Learned estimates of DFT results for known or invented materials

With ML-r2SCAN+U, we obtain for Cu2Ni3O8 (P63mc) a mean electron mass of 1.7 electron masses.